GeS2 in P-3m1 was studied in ML-HSE06, where its high-frequency dielectric constant ε_∞ equals 7.43.
NaGaTiGeO6 in P1 was studied in ML-r2SCAN, where its r2SCAN high-frequency relative permittivity equals 3.59.